BL AgBiAs2S6 was studied in ML-r2SCAN+rVV10 (remark: this method failed a lab check), where its reversible work of separation per unit interface area equals 0.310 J/m^2.

BL YCI was studied in ML-r2SCAN+rVV10 (remark: this method failed a lab check), where its reversible work of separation per unit interface area equals 0.238 J/m^2.

bilayer HfTiTe4 was studied in ML-r2SCAN+rVV10 (remark: this method failed a lab check), where its reversible work of separation per unit interface area equals 0.338 J/m^2.

Within ML-r2SCAN+rVV10, BL AgTe (remark: this method failed a lab check) is found to have a reversible work of separation per unit interface area of 0.366 J/m^2.

BL CrHCl was studied in ML-r2SCAN+rVV10 (remark: this method failed a lab check), where its reversible work of separation per unit interface area equals 0.255 J/m^2.

Within ML-r2SCAN+rVV10, BL SrLa2O4 (remark: this method failed a lab check) is found to have a reversible work of separation per unit interface area of 0.402 J/m^2.

Within ML-r2SCAN+rVV10, BL Nb2Te (remark: this method failed a lab check) is found to have a reversible work of separation per unit interface area of 0.520 J/m^2.

Within ML-r2SCAN+rVV10, BL PtP2S6 (remark: this method failed a lab check) is found to have a reversible work of separation per unit interface area of 0.269 J/m^2.